Values estimated by a neural network for known or invented materials (not first-principles results):

Within an ML model of a dielectric-dependent hybrid+SOC, the Sr$_{0.5}$Pb$_{0.5}$Sn$_{0.75}$Ti$_{0.25}$O$_{3}$–Sr$_{x}$Pb$_{1-x}$HfO$_{3}$ (x = 0.5) heterointerface on AgNbO$_{3}$(001) (remark: this method failed a lab check) is found to have a conduction band offset E$_{c}$(second layer) − E$_{c}$(first layer) of 0.2 eV. β-Al0.5In0.5GaO3/β-Ga2O3 on β-Al1.5Ga0.5O3(010) was studied in an ML model of a dielectric-dependent hybrid+SOC (remark: this method failed a lab check), where its conduction band offset E$_{c}$(second layer) − E$_{c}$(first layer) equals 0.2 eV.